Surrogate-model predictions

α-quartz SiO2 (P3221), interstitial Na next to interstitial vanadium (V, which isn't a vacancy) / surrogate DFT-HSE06 / binding energy (> 0 is attractive) for E_F at the VBM -1.48 eV
gallium phosphide, Ga monovacancy next to substitutional Ti on the Ga site (VGa–TiGa) / surrogate DFT-HSE06 / binding energy (> 0 is attractive) for E_F at the VBM 0.23 eV
bixbyite In2O3 (Ia-3), C on In's site next to interstitial O / ML-DFT-HSE06 (remark: shallow levels aren't counted) / (1+/2+) double donor level above the valence band 0.81 eV
cubic Sc2O3 (Ia-3), B on Sc's site next to N on O's site / estimated DFT-HSE06 / binding energy (> 0 is attractive) for B_Sc^{×} + N_O′ → (B_Sc–N_O)′ 0.66 eV
zinc-blende ZnSe (F-43m), S on Se's site next to interstitial Fe / ML-estimated DFT-HSE06 (remark: shallow levels aren't counted) / (0/1+) donor level above the valence band 1.61 eV
α-quartz germanium dioxide (P3121, #152), C hopping between interstitial positions, q=+4 / ML-DFT-r2SCAN / migration barrier 1.32 eV
zircon-type ZrSiO4 (I41/amd, #141), Sn hopping between interstitial positions, q=+2 / surrogate DFT-HSE06 / migration barrier 0.69 eV
ceria (CeO2) (Fm-3m, #225), Fe in an interstitial position next to substitutional Ti on the Ce site (Fe_i–Ti_Ce) / ML-estimated DFT-HSE06 / binding energy (> 0 is attractive) for E_F at midgap 0.98 eV
gallium nitride, Cl in an interstitial position next to substitutional O on the N site (Cl_i–O_N) / surrogate DFT-HSE06 / binding energy (> 0 is attractive) for O_N^{•} + Cl_i′ → (O_N–Cl_i)^{×} 1.3 eV
ordered Hf0.5Zr0.5O2 (Pc, #7), substitutional Zn on the Zr site next to substitutional P on the O site (ZnZr–PO), atomically ordered alloy / ML-estimated DFT-HSE06 / binding energy (> 0 is attractive) for P_O^{•••} + Zn_Zr′′ → (P_O–Zn_Zr)^{•} 2.85 eV
alpha-Al2O3 (R-3c), Sr on Al's site next to interstitial Mn / surrogate DFT-HSE06 / binding energy (> 0 is attractive) for E_F at midgap 0.72 eV
o-hafnium oxide (Pca21, #29), substitutional Re on the Hf site next to substitutional C on the O site (ReHf–CO) / estimated DFT-HSE06 / binding energy (> 0 is attractive) for C_O^{×} + Re_Hf^{•} → (C_O–Re_Hf)^{•} 2.25 eV
bulk 2H-tungsten diselenide (P63/mmc, #194), Be hopping between interstitial positions, q=+2 / ML-DFT-r2SCAN / migration barrier 0.92 eV
fluorite-type nickel disilicide (Fm-3m, #225), vacancy-assisted diffusion of substitutional Al on Si sites / ML-predicted DFT-r2SCAN / migration barrier 1.91 eV
IGZO (P2/m, #10), substitutional Te on the O site next to substitutional Na on the Zn site (TeO–NaZn), atomically ordered alloy / ML-predicted DFT-HSE06 / binding energy (> 0 is attractive) for Na_Zn′ + Te_O^{••••} → (Na_Zn–Te_O)^{•••} 2.43 eV
rutile SnO2 (P42/mnm), S on O's site next to Si on Sn's site / estimated DFT-HSE06 / binding energy (> 0 is attractive) for S_O^{••} + Si_Sn^{×} → (S_O–Si_Sn)^{••} 1.09 eV